Estimates for ideal, clean interfaces

Pnma PtGe(011) on Pnma Co2Si(100) | estimated r²SCAN+rVV10 | work per unit area to separate the interface into two free surfaces 3.28 J m-2
K₂SO₄(001) [Pnma]/Ca₂PI(0001) [R3̄m] interface | estimated r²SCAN+rVV10 | work per unit area to separate the interface into two free surfaces 0.14 J m-2